Surrogate-model predictions

crystal & case & functional & binding energy (positive if they attract) (As_Hf(+1) + N_O(+5) → As_Hf–N_O(+6)) [eV] \\
\hline
ferroelectric orthorhombic HfO2 & N on the O sublattice with As on the Hf sublattice as its nearest neighbour & estimated HSE06 & 0.57 \\